Surrogate-model predictions

When Im-3m Nb(100) on P63/mmc MoSe2(0001) is calculated with surrogate r2SCAN+rVV10 (remark: this method failed a lab check: work of separation), the work per unit area to separate the interface into two free surfaces is 1.83 J/m^2.